Output of a DFT surrogate for real and hypothetical materials:

ML-r2SCAN+rVV10 with HSE06 band edges run on Ti₂AlC (0001) (P6₃/mmc)/Ag₃AsS₃ (112̄0) (R3c) interface (remark: this method failed a lab check) finished: ΦBn = 1.17 eV
ML-r2SCAN meta-GGA run on interface between BaZr and HfO₂ (remark: a learned potential made the glass; this method failed a lab check) finished: EWF = 3.26 eV
ML-DFT (PBEsol) run on BeZrN₂ in P2/m finished: formation energy = -1.35 eV/atom
ML-DFT (PBEsol) run on La₂Tm₃Ag₂ in P1̄, (111) face finished: E_vac − EF = 3.09 eV
ML-r2SCAN meta-GGA run on La₃Ni in Pnma finished: unscreened plasma frequency = 1.95 eV
ML-r2SCAN+rVV10 with HSE06 band edges run on Rb₂HgO₂ (001) (I4/mmm) covered by CdSe (110) (F4̄3m), fit 2 finished: VBO (film relative to the substrate) = -1.28 eV
ML-RPBE run on CoPt₂Te₂ in Ibam, (010) face finished: adsorption energy of atomic hydrogen at the GGA-RPBE level = 0.18 eV
ML-RPBE run on Ga3Mo3B4 in Amm2, (113) surface finished: RPBE-calculated adsorption energy E_ads for CO = -1.31 eV